β-Al0.75Ga1.25O3/β-Lu1.25Y0.5Ga0.25O3 on β-Al1.25In0.5Ga0.25O3(−201) by an ML model of a dielectric-dependent hybrid + SOC (remark: this method failed a lab check) → conduction band step from the first layer to the second layer 1.0 eV
Zr3Cu4Si2 on CdS(000-1) by ML-r2SCAN with HSE06 band edges (remark: this method failed a lab check) → barrier height ΦBn 0.4 eV
cadmium metaarsenate (10-10)/radium fluoride (110) stack by ML-r2SCAN+rVV10 with HSE06 band edges → valence band step from the substrate to the film -0.6 eV
intermetallic FeZn2Pt2 [Cmmm] by ML-r²SCAN → ΔHf -0.4 eV atom⁻¹
Sr2ScAlO5 (strontium scandium aluminum oxide) [Ima2] by ML-r²SCAN → isotopically pure average lattice thermal conductivity at 300 K (r2SCAN, BTE) 3.0 W/(m·K)
glassy Co0.28B0.2P0.52 by ML-r²SCAN (remark: a learned potential made the glass; the modulus is about 15% above a fully relaxed glass's) → Young's modulus 126 GPa
SrSb4O7 [Pmn21], (230) surface, from the bulk band edges by ML-r²SCAN → ionization potential (IP) 5.5 eV
glassy Co0.58Si0.09B0.33 by ML-r²SCAN (remark: a learned potential made the glass) → energy of formation -0.1 eV atom⁻¹
intermetallic Zr2Pd2Zn [P4/mbm] by ML-r²SCAN → ΔHf -0.6 eV atom⁻¹
amorphous Sr0.8Nb0.2O1.3 on GaN by ML-r2SCAN with hybrid band edges (remark: a learned potential made the glass; this method failed a lab check) → conduction band discontinuity (insulator relative to the semiconductor) 1.4 eV
glassy lutetium lanthanum titanium oxynitride (La/(Lu+La+Ti) = 0.13, Ti/(Lu+La+Ti) = 0.1, N/(N+O) = 0.34) by ML-r2SCAN+rVV10 (remark: a learned potential made the glass) → energy of formation -3.0 eV atom⁻¹
Ca6K4Ge5P14Se6 [P3], Ge_Ca–Ca_Ge double antisite, charge: 0 by ML-r²SCAN → site-exchange energy for two neighboring atoms 1.8 eV
GaTi/a-HfO2 interface by ML-r²SCAN (remark: a learned potential made the glass) → unrelaxed W_sep 2.3 J/m²
germanium disulfide [Ibam] by ML-r2SCAN+rVV10 → isotopically pure average lattice thermal conductivity at 300 K (r2SCAN, BTE) 7 W/(m·K)
ScNi2/AlGaAs2(001) interface by ML-r²SCAN → γ_int 0.2 J/m²
Re6Cu3KTe3S8 [R3] by ML-r2SCAN+rVV10 → shear modulus G 18 GPa